Estimated by a model fitted to DFT

ML-estimated r2SCAN+rVV10 predicts that Pm-3n Mo3Ge(100) on Pm-3m NdCd(110) has a work of separation of 2.91 J/m².
ML-estimated r2SCAN+rVV10 gives tetragonal TiSb₂ (110) with a tetragonal Ta₅Si₃ (101) overlayer a work of separation of 2.96 J/m².
ML-estimated r2SCAN+rVV10 gives cubic ScS (100) with a cubic TbMg (110) overlayer a work of separation of 1.5 J/m².
ML-estimated r2SCAN+rVV10 predicts that orthorhombic Ba₂PdF₆ (100) with a tetragonal CuAlTe₂ (001) overlayer has a work of separation of 1.08 J/m².
ML-estimated r2SCAN+rVV10 gives Pm-3m CuAu3(110) on P6322 Ni3N(0001) a work of separation of 3.18 J/m².
ML-estimated r2SCAN+rVV10 gives GaSe (0001) (P-6m2) with a cubic V₃Si (100) overlayer (remark: this method failed a lab check: work of separation) a work of separation of 1.37 J/m².
ML-estimated r2SCAN+rVV10 gives tetragonal HgCdTe₂ (112) [zincblende (110)] with a tetragonal IrO₂ (100) overlayer (remark: this method failed a lab check: work of separation) a work of separation of 1.18 J/m².
ML-estimated r2SCAN+rVV10 predicts that orthorhombic Ag₃PS₄ (100) with a cubic Na₂S (110) overlayer has a work of separation of 0.75 J/m².
ML-estimated r2SCAN+rVV10 predicts that orthorhombic MoO₃ (100) with a cubic BaNbO₃ (110) overlayer (remark: this method failed a lab check: work of separation) has a work of separation of 1.92 J/m².
ML-estimated r2SCAN+rVV10 gives hexagonal Ti₂AlC (0001) with a cubic TbAs (100) overlayer a work of separation of 2.61 J/m².
ML-estimated r2SCAN+rVV10 gives cubic ZrMo₂ (110) with a cubic Nb₃Pt (110) overlayer a work of separation of 5.63 J/m².
ML-estimated r2SCAN+rVV10 predicts that rhombohedral YOF (01-12) with a monoclinic TaS₃ (10-1) overlayer (remark: this method failed a lab check: work of separation) has a work of separation of 0.32 J/m².